Estimates, from a fitted model

Columns: ML-estimated elastic constant C33 [gigapascals]; ML-estimated bulk modulus [GPa]; ML-estimated melting point [kelvins]; ML-estimated thermal conductivity k [W/(m K)]; ML-estimated volume per atom V₀ [Å³]
Nb5SiB2: 380 227 2766 36 14.1
Pt4O5: 390 243 1623 32 12.4
MnH2: 160 73 1032 13 7.6
WCsLiO4: 35 21.8 1064 1.5 19.2
Sm10H3: 69 43.9 1196 8 26
P-3m1 AgCr2K3O8: 57 34.3 939 1.2 16.2
PbGaHo: 120 65 1277 15 24
Ti0.5V0.5Pt1.97: 360 231 1867 15 14.7